ML-r2SCAN and r2SCAN+rVV10 gives Si2O3(SO4) (Pmn21, No. 31) a static permittivity of 4.13.
ML-r2SCAN+rVV10 gives amorphous Te56Cr33Ti11 oxide (remark: a learned potential made the glass) a density of 4.99 g/cm³.